At the ML-r2SCAN+rVV10 level, monoclinic AgKSe2 [P21] (at 300 K) shows a median v_g of heat-carrying phonons of 1.45 km/s.
At the ML-r²SCAN level, orthorhombic CoSbTe3 [Pnma] (at 300 K) shows a median v_g of heat-carrying phonons of 1.48 km/s.
At the ML-r²SCAN level, monoclinic AlBiCa3O6 [P21/c] (at 300 K) shows a median v_g of heat-carrying phonons of 2.87 km/s.
According to ML-r2SCAN+rVV10, triclinic SbP3S8 [P1] (at 300 K) has a median v_g of heat-carrying phonons of 1.96 km/s.
At the ML-r2SCAN+U level, monoclinic SnCrTi3Zr3Ge4O24 [P21] (at 300 K) shows a median v_g of heat-carrying phonons of 3.46 km/s.
According to ML-r²SCAN, monoclinic RhScLi2Se2S2 [Pc] (at 300 K) has a median v_g of heat-carrying phonons of 2.53 km/s.
According to ML-r2SCAN+U, Ba3CaMnO6 [R-3c] (at 300 K) has a median v_g of heat-carrying phonons of 2.75 km/s.
According to ML-r2SCAN+U, monoclinic Ca2MnB2O6 [C2/m] (at 300 K) has a median v_g of heat-carrying phonons of 3.43 km/s.
At the ML-r2SCAN+U level, orthorhombic PtSr3SiO6 [Pmmn] (at 300 K) shows a median v_g of heat-carrying phonons of 2.59 km/s.
According to ML-r2SCAN+U, Ca2FeO3 [Immm] (at 300 K) has a median v_g of heat-carrying phonons of 4.03 km/s.
At the ML-r2SCAN+rVV10 level, triclinic DyNaCl4 [P-1] (at 300 K) shows a median v_g of heat-carrying phonons of 1.74 km/s.
At the ML-r2SCAN+U level, trigonal Nb2CoNi3O9 [P-3m1] (at 300 K) shows a median v_g of heat-carrying phonons of 3.35 km/s.
According to ML-r²SCAN, SnF4 [Fdd2] (at 300 K) has a median v_g of heat-carrying phonons of 2.15 km/s.
At the ML-r²SCAN level, monoclinic TaRaF7 [P21/m] (at 300 K) shows a median v_g of heat-carrying phonons of 1.51 km/s.
At the ML-r²SCAN level, DyYbO3 [Pnma] (at 300 K) shows a median v_g of heat-carrying phonons of 2.41 km/s.
At the ML-r2SCAN+rVV10 level, Cs3Te6AsPt3S22 [P-3m1] (at 300 K) shows a median v_g of heat-carrying phonons of 1.48 km/s.